# A fitted model's guesses for known or invented materials

ML-r²SCAN predicts that the OsY3 (101) surface [Pnma] has a work function of 2.95 eV.